Machine-learning estimates, not calculations

Task: estimate the estimated HSE06 result for the K–Sn complex (K_Si–Sn_Si) in diamond cubic Si.
Answer: pair binding energy (positive if bound) for K_Si (q = +1) + Sn_Si (q = 0) -> (K_Si-Sn_Si) (q = +1) 0.49 eV